Estimates for ideal, clean interfaces

estimated r2SCAN+rVV10 gives a fcc Cu (100)/trigonal BaZnO₂ (10-10) stack (remark: this method failed a lab check: work of separation) a work of separation of 1.4 J/m².

estimated r2SCAN+rVV10 predicts that Fd-3m La2Sn2O7(100) on P4/nmm WO3(001) has a work of separation of 1.1 J/m².

estimated r2SCAN+rVV10 gives a hexagonal TaSi₂ (0001)/cubic Ni₃Ge (111) stack a work of separation of 4.9 J/m².

estimated r2SCAN+rVV10 predicts that a Cu3Au-type HfIr₃ (110)/monoclinic Bi₂In₄S₉ (001) stack (remark: this method failed a lab check: work of separation) has a work of separation of 2.8 J/m².

estimated r2SCAN+rVV10 gives a hexagonal V₂AlC (0001)/rhombohedral RbTbSe₂ (0001) stack (remark: this method failed a lab check: work of separation) a work of separation of 0.5 J/m².

estimated r2SCAN+rVV10 predicts that Im-3m Cr(110) on Pca21 HfO2(100) (remark: this method failed a lab check: work of separation) has a work of separation of 2.1 J/m².

estimated r2SCAN+rVV10 gives a CaCu5-type ThIr₅ (0001)/orthorhombic RuB₂ (100) stack a work of separation of 5.2 J/m².

estimated r2SCAN+rVV10 predicts that a cubic MgAu (100)/hexagonal InGaO₃ (10-12) stack (remark: this method failed a lab check: work of separation) has a work of separation of 2.8 J/m².